Task: estimate the ML-r2SCAN+U result for monoclinic Rb2Fe2O3 [Cm, no. 8] (300 K).
Answer: monoisotopic lattice thermal conductivity 1.53 W/mK

Q: What does ML-r2SCAN+rVV10 give for Cd4ZnSe5 [R3m]?
A: The isotopically pure average lattice thermal conductivity at 300 K (r2SCAN, BTE) is 4.1 W/mK.

Q: What does ML-r2SCAN+rVV10 give for YMo5ReSe8 [P1]?
A: The isotopically pure average lattice thermal conductivity at 300 K (r2SCAN, BTE) is 1.51 W/mK.

Q: What does ML-r2SCAN+rVV10 give for orthorhombic Rb2Zn3Te4 [Ibam, no. 72]?
A: The isotopically pure average lattice thermal conductivity at 300 K (r2SCAN, BTE) is 0.81 W/mK.

Task: estimate the ML-r2SCAN meta-GGA result for monoclinic PaNiSnPS8 [Cm, no. 8] (300 K).
Answer: monoisotopic lattice thermal conductivity 2.04 W/mK

Q: What does ML-r2SCAN+U give for Mn3TiO8 [P63mc] (at 300 K)?
A: The monoisotopic lattice thermal conductivity is 21.6 W/mK.

Q: What does ML-r2SCAN+rVV10 give for monoclinic Y2SnS4 [C2/m, no. 12] (300 K)?
A: The monoisotopic lattice thermal conductivity is 1.39 W/mK.

Task: estimate the ML-r2SCAN meta-GGA result for rhombohedral Cs3Li3P2 [R-3m, no. 166].
Answer: isotopically pure average lattice thermal conductivity at 300 K (r2SCAN, BTE) 0.80 W/mK

Q: What does ML-r2SCAN+rVV10 give for rhombohedral GeNF [R-3m, no. 166] (300 K)?
A: The monoisotopic lattice thermal conductivity is 25.4 W/mK.

Task: estimate the ML-r2SCAN meta-GGA result for tetragonal KInS2 [I4/mcm, no. 140] (300 K).
Answer: monoisotopic lattice thermal conductivity 2.68 W/mK

Q: What does ML-r2SCAN meta-GGA give for Sr3WO6 [P21/c] (at 300 K)?
A: The monoisotopic lattice thermal conductivity is 1.68 W/mK.

Task: estimate the ML-r2SCAN meta-GGA result for orthorhombic BaZnSe2O7 [Ama2, no. 40] (300 K).
Answer: monoisotopic lattice thermal conductivity 1.58 W/mK

Q: What does ML-r2SCAN+U give for rhombohedral Rb4CaNi3F12 [R-3m, no. 166] (300 K)?
A: The monoisotopic lattice thermal conductivity is 1.96 W/mK.

Task: estimate the ML-r2SCAN meta-GGA result for monoclinic Rb2Ba2ZrSb2Te2 [C2/c, no. 15] (temperature: 300).
Answer: isotopically pure average lattice thermal conductivity at 300 K (r2SCAN, BTE) 0.46 W/mK

Q: What does ML-r2SCAN+rVV10 give for monoclinic Rb3PaGe2Te6 [C2/m, no. 12] (temperature: 300)?
A: The isotopically pure average lattice thermal conductivity at 300 K (r2SCAN, BTE) is 0.71 W/mK.

Q: What does ML-r2SCAN+rVV10 give for tetragonal Ca2Sc2Cu2Sn3Te4Se5 [P42/n, no. 86] (300 K)?
A: The monoisotopic lattice thermal conductivity is 0.73 W/mK.

Q: What does ML-r2SCAN+rVV10 give for tetragonal Cu2InGaTe4 [I-4, no. 82]?
A: The isotopically pure average lattice thermal conductivity at 300 K (r2SCAN, BTE) is 8.6 W/mK.

Q: What does ML-r2SCAN meta-GGA give for tetragonal MgHg2CdSe4 [I-42m, no. 121]?
A: The isotopically pure average lattice thermal conductivity at 300 K (r2SCAN, BTE) is 0.73 W/mK.

Task: estimate the ML-r2SCAN meta-GGA result for BaGaTe2O7 [Ama2] (at 300 K).
Answer: monoisotopic lattice thermal conductivity 2.83 W/mK

Q: What does ML-r2SCAN meta-GGA give for trigonal ZrTi2S6 [P-31m, no. 162] (300 K)?
A: The monoisotopic lattice thermal conductivity is 4.7 W/mK.

Q: What does ML-r2SCAN meta-GGA give for orthorhombic Rb3Mg2TeRuO10 [Imm2, no. 44] (temperature: 300)?
A: The isotopically pure average lattice thermal conductivity at 300 K (r2SCAN, BTE) is 3.18 W/mK.

Q: What does ML-r2SCAN+rVV10 give for triclinic Mg3ZnHg4Te6S2 [P-1, no. 2] (300 K)?
A: The monoisotopic lattice thermal conductivity is 0.50 W/mK.

Q: What does ML-r2SCAN meta-GGA give for tetragonal Zr3Sc2Ta2N2O11 [I-4c2, no. 120]?
A: The isotopically pure average lattice thermal conductivity at 300 K (r2SCAN, BTE) is 3.9 W/mK.

Q: What does ML-r2SCAN meta-GGA give for monoclinic Ba2Cu2UTe5 [C2/m, no. 12] (300 K)?
A: The monoisotopic lattice thermal conductivity is 1.28 W/mK.